Calculated results with some random noise added

Formula	Symmetry	System	Functional	Result
4H-SiC	-	Cl_C-F_i complex	approximate HSE06	transition level above valence band (+1/0) 2.8 eV
HfZrO4	Pc	F on O's site next to Sr on Hf's site, an ordered alloy	approximate HSE06	transition level above valence band (-1/-3) 5.01 eV